Surrogate-model predictions

Calculations on the nearest-neighbour configuration of Sb on the Si sublattice and one Li atom in place of a host Si atom in 4H-SiC with ML-predicted HSE06 yield a binding energy for Li_Si(-3) + Sb_Si(+1) → Li_Si–Sb_Si(-2) of 1.31 eV.
With ML-predicted r2SCAN, we obtain for the interstitial S atom in the +2 charge state in Y3Al5O12 in Ia-3d (garnet) a hopping barrier for long-range diffusion of 1.23 eV.
With ML-predicted HSE06, we obtain for Mg at a site normally held by Ge and the Si-on-Ge substitution on neighbouring sites in rutile GeO2 a defect-pair binding energy for Mg_Ge(+1) + Si_Ge(0) → Mg_Ge–Si_Ge(+1) of 0.41 eV.
Calculations on a complex of tungsten replacing a silicon atom and interstitial iron in zircon-type ZrSiO4 with ML-estimated HSE06 yield a binding energy (positive if they attract) (W_Si(+2) + Fe_i(+1) → W_Si–Fe_i(+3)) of -0.59 eV.
Calculations on a complex of substitutional Li on the In site and C occupying one O site at nearest-neighbour separation in c-In2O3 with ML-estimated HSE06 yield a binding energy (attraction positive) for C_O(+4) + Li_In(-2) → C_O–Li_In(+2) of 4.18 eV.
With estimated HSE06, we obtain for a H_i interstitial beside a Be_i interstitial in alpha-quartz SiO2 a binding energy (positive if they attract) (Be_i(0) + H_i(-1) → Be_i–H_i(-1)) of 0.46 eV.
With ML-estimated HSE06, we obtain for the first-neighbour pair formed by substitutional Na on the W site and La substituting for W in 2H-WSe2 a binding energy (positive if they attract) (La_W(-1) + Na_W(-1) → La_W–Na_W(-2)) of 1.12 eV.
With ML-HSE06, we obtain for As on O's site next to interstitial O in bixbyite Y2O3 (remark: shallow levels aren't counted) a -1/-3 level relative to the VBM of 3.65 eV.
With ML-r2SCAN, we obtain for F on interstitial sites in fcc Ag a migration barrier of 0.32 eV.
Calculations on an extra, interstitial lithium atom beside a Mn_Al substitution in 2H-AlN with ML-HSE06 yield a fixed-charge binding energy for Mn_Al(0) + Li_i(+1) → Mn_Al–Li_i(+1) of 0.26 eV.
Calculations on the In_Ti-Zn_Sr complex in tetragonal SrTiO3 in I4/mcm with ML-HSE06 yield an equilibrium binding energy at the conduction band's bottom of -0.08 eV.
Calculations on Lu on C moving with a neighbouring V_C in charge state +3 in diamond with surrogate r2SCAN yield an activation energy for migration of 8.57 eV.
With estimated HSE06, we obtain for a nearest-neighbor pair of yttrium at a hafnium site and substitutional beryllium on the hafnium sublattice in monoclinic HfO2 in P21/c a binding energy (positive if they attract) (Be_Hf(+1) + Y_Hf(+1) → Be_Hf–Y_Hf(+2)) of 1.32 eV.
With ML-predicted HSE06, we obtain for substitutional Re on the Zr site as a nearest neighbour of a vacant O site in Hf0.5Zr0.5O2 in hafnia's polar orthorhombic form, with Hf and Zr in alternate (001) planes (remark: shallow levels aren't counted) a transition level above valence band (+2/+1) of 3.53 eV.
Calculations on Cl substituting for O immediately neighbouring substitutional Zn on the La site in hexagonal La2O3 with ML-HSE06 yield a binding energy (positive if they attract) (Cl_O(+1) + Zn_La(-1) → Cl_O–Zn_La(0)) of 1.36 eV.
Calculations on the +3 state of F substituting O and migrating via a O vacancy in TiO2 in I41/amd (anatase) with surrogate r2SCAN yield a migration barrier of 1.27 eV.
With surrogate r2SCAN, we obtain for migration of interstitial Au in Si in Fd-3m (diamond-cubic, charge -1) a migration enthalpy of 0.5 eV.
Calculations on C on B's site next to F on N's site in BN in F-43m with surrogate HSE06 (remark: shallow levels aren't counted) yield a transition level above valence band (0/-1) of 4.54 eV.
Calculations on Cd on Al's site next to F on O's site in alpha-Al2O3 in R-3c with estimated HSE06 yield a complex binding energy with E_F at the valence band's top of -0.06 eV.
With ML-HSE06, we obtain for the Cr interstitial directly beside Nb on the W sublattice in 2H-WS2 in P63/mmc (remark: shallow levels aren't counted) a thermodynamic +1/0 level above the valence band of 1.15 eV.
Calculations on migration of interstitial Mn in GaSb in F-43m (zinc-blende, charge +3) with surrogate r2SCAN yield a kinetic barrier to long-range diffusion of 0.82 eV.
With estimated HSE06, we obtain for C on Si's site next to Sc on Si's site in β-Si3N4 (remark: shallow levels aren't counted) a transition level for -2/-3 relative to the VBM of 4.73 eV.
With ML-predicted HSE06, we obtain for the first-neighbour pair formed by substitutional Ni on the Zr site and the Sc-on-Zr substitution in monoclinic ZrO2 in P21/c (remark: shallow levels aren't counted) a thermodynamic 0/-1 level above the valence band of 0.99 eV.
Calculations on Y on the Ca sublattice with Sc occupying one Ca site as its nearest neighbour in CaF2 in Fm-3m with ML-predicted HSE06 (remark: shallow levels aren't counted) yield a transition level above valence band (+2/+1) of 7.61 eV.
With ML-HSE06, we obtain for a N_i interstitial beside Nb replacing a Ga atom in wurtzite GaN (remark: shallow levels aren't counted) a transition level above valence band (+3/+2) of 0.16 eV.
With estimated HSE06, we obtain for a single F interstitial and F substituting for Te on neighbouring sites in zinc-blende CdTe a complex binding energy, F_Te(+1) + F_i(-1) → F_Te–F_i(0) of 0.99 eV.
Calculations on Ca on Sc's site next to La on Sc's site in cubic Sc2O3 in Ia-3 with ML-HSE06 (remark: shallow levels aren't counted) yield a ε(+1/0) referenced to the valence band edge of 0.7 eV.
With ML-estimated HSE06, we obtain for a complex of O on the Al sublattice and a single W atom replacing Al at nearest-neighbour separation in rhombohedral LaAlO3 in R-3c (remark: shallow levels aren't counted) a transition level above valence band (-2/-3) of 4.86 eV.
Calculations on Fe on Si's site next to S on O's site in zircon-type HfSiO4 with ML-HSE06 yield a binding energy (positive if they attract) (Fe_Si(-2) + S_O(-1) → Fe_Si–S_O(-3)) of 0.74 eV.
With ML-HSE06, we obtain for the Ba_Ge-N_Ge complex in zinc-blende SiGe (an ordered alloy) a binding energy (positive if they attract) (between neutral defects) of 1.61 eV.
Calculations on a complex of substitutional carbon on the arsenic sublattice and interstitial cobalt in CuAu-type InGaAs2 (an ordered alloy) with surrogate HSE06 yield a binding energy of the complex formed via C_As(-1) + Co_i(+2) → C_As–Co_i(+1) of 0.9 eV.
With surrogate HSE06, we obtain for a Ga vacancy beside Y in place of one Ga atom in zinc-blende GaAs an energy gain upon Y_Ga(0) + v_Ga(-1) → Y_Ga–v_Ga(-1) of 0.41 eV.